Surrogate-model predictions

Formula & Space group & System & Theory & Result \\
\hline
InGaAs2 & - & interstitial H atoms carrying total charge -1, ordered zinc-blende & ML-r2SCAN & hopping barrier for long-range diffusion 0.72 eV \\
CdTe & - & S interstitial with charge +1, zinc-blende & ML-predicted HSE06 & activation energy for migration 0.86 eV \\
zinc-blende GaAs & - & -5 state of Ga-site Fe with an adjacent Ga vacancy & ML-r2SCAN & activation energy for migration 1.9 eV \\
ZrO2 & P21/c & substitutional C on the O sublattice diffusing with a O vacancy carrying total charge +2, monoclinic & ML-HSE06 & migration energy 2.28 eV \\
YF3 & - & +1 state of F-site As with an adjacent F vacancy, orthorhombic & ML-estimated r2SCAN & migration barrier 1.27 eV \\
Cu2O & - & +2 state of C atom at an interstitial site, cuprite & ML-HSE06 & migration barrier 1.29 eV \\
BN & - & Br_N-V_N pair [-1], hexagonal & ML-r2SCAN & migration barrier 5.56 eV \\
BeO & P63mc & Pt migration by the interstitial mechanism, wurtzite, charge +1 & estimated r2SCAN & hopping barrier for long-range diffusion 1.19 eV \\